Q: What does ML-r2SCAN with spin–orbit coupling give for K2CdI2Br2 in Ama2?
A: The conduction spin splitting is 0.0 meV.

Q: What does ML-r2SCAN with spin–orbit coupling give for GdY3Sc4O12 in Pm?
A: The conduction spin splitting is 0.6 meV.

Task: estimate the ML-r2SCAN with spin–orbit coupling result for C8H13Br2VO4 in P2_1.
Answer: conduction spin splitting 0.2 meV

Q: What does ML-r2SCAN with spin–orbit coupling give for Sr3Bi2Te2Se4 in R-3m?
A: The conduction spin splitting is 0.0 meV.

Q: What does ML-r2SCAN with spin–orbit coupling give for Ba4P2Se in Fd-3m?
A: The conduction spin splitting is 0.0 meV.

Task: estimate the ML-r2SCAN with spin–orbit coupling result for C8H16F2N4O2 in P2_1.
Answer: conduction spin splitting 0.0 meV

Q: What does ML-r2SCAN with spin–orbit coupling give for RbAl2O2(PO4) in C2/c?
A: The conduction spin splitting is 0.0 meV.

Q: What does ML-r2SCAN with spin–orbit coupling give for MgIn2F8 in C2/m?
A: The conduction spin splitting is 0.0 meV.

Task: estimate the ML-r2SCAN with spin–orbit coupling result for Sr3MoO6 in P-1.
Answer: conduction spin splitting 0.0 meV

Q: What does ML-r2SCAN with spin–orbit coupling give for HfTiZnSn4O13 in R3m?
A: The conduction spin splitting is 0.0 meV.

Task: estimate the ML-r2SCAN with spin–orbit coupling result for Rb2SnS3 in C2/m.
Answer: conduction spin splitting 0.0 meV

Task: estimate the ML-r2SCAN with spin–orbit coupling result for Li5ScNb2O8 in I-43d.
Answer: conduction spin splitting 0.0 meV

Task: estimate the ML-r2SCAN with spin–orbit coupling result for RaMg2S3 in P-3m1.
Answer: conduction spin splitting 0.0 meV

Q: What does ML-r2SCAN with spin–orbit coupling give for YPdRuO5 in P1?
A: The conduction spin splitting is 6.5 meV.

Task: estimate the ML-r2SCAN with spin–orbit coupling result for C6H4Br2N2O in C2/c.
Answer: conduction spin splitting 0.0 meV

Q: What does ML-r2SCAN with spin–orbit coupling give for Rb3NbS2Se2 in Fmm2?
A: The conduction spin splitting is 0.0 meV.